Approximate values: calculated results with some random noise added.

For a system consisting of ZrS2/PtSe2 bilayer (remark: this method failed a lab check: barrier for holes), the approximate r2SCAN+rVV10 with HSE06 band edges hole barrier from the lower sheet into the upper is 0.97 eV.
Entry for HfSeS on Mo0.25W0.75Te2 (remark: unreliable, as it has next to no gap; this method failed a lab check: barrier for holes): approximate r2SCAN+rVV10 with HSE06 band edges hole barrier from the lower sheet into the upper = 1.2 eV.
Turning to WSeTe on PtTeSe (remark: unreliable, as it has next to no gap; this method failed a lab check: barrier for holes), the approximate r2SCAN+rVV10 with HSE06 band edges hole barrier from the lower sheet into the upper amounts to -1.0 eV.
When PbO on CH (remark: this method failed a lab check: barrier for holes) is treated with approximate r2SCAN+rVV10 with HSE06 band edges, the hole barrier from the lower sheet into the upper is 0.2 eV.
